Machine-learning estimates, not calculations

crystal, symmetry, case, theory, remark, result
cubic diamond (carbon), -, complex formed by a substitutional vanadium dopant and a substitutional palladium dopant, ML-predicted HSE06, shallow levels aren't counted, E(0/+) - E_VBM 1.59 eV
α-quartz SiO2, -, nearest-neighbor pair of Hf replacing a Si atom and substitutional Cd on the Si sublattice, estimated HSE06, shallow levels aren't counted, thermodynamic 0/-1 level above the valence band 2.34 eV
monoclinic ZrO2, P21/c, Cd on the Zr sublattice and one Mn atom in an interstitial position side by side, surrogate HSE06, shallow levels aren't counted, thermodynamic +3/+2 level above the valence band 0.27 eV
zinc-blende GaAs, -, Ba_Ga-Be_Ga complex, ML-estimated HSE06, shallow levels aren't counted, position of the -1/-2 level above the VBM 0.72 eV
β-Si3N4, -, Cd at a Si site next to an O atom at an interstitial site, estimated HSE06, shallow levels aren't counted, position of the -1/-2 level above the VBM 1.92 eV
CuAu-I ordered InGaAs2, P-4m2, "Ca on the Ga sublattice in the first coordination shell of a single Be atom replacing Ga, an ordered alloy", estimated HSE06, shallow levels aren't counted, thermodynamic 0/-1 level above the valence band 0.09 eV
rutile GeO2, -, Ga_Ge substitution beside Ga in place of one Ge atom, ML-estimated HSE06, shallow levels aren't counted, location of ε(-1/-2) above the valence band edge 0.9 eV
alpha-GaN, -, As_N-Cl_N complex, ML-predicted HSE06, shallow levels aren't counted, transition level above valence band (+2/0) 2.99 eV